TmCoN4 in P-3m1, #164 was studied in ML-r2SCAN+D4, where its E_form equals -0.44 eV per atom.
Mg2Cu2Sc in P4/nmm, #129 was studied in ML-r²SCAN, where its E_form equals -0.09 eV per atom.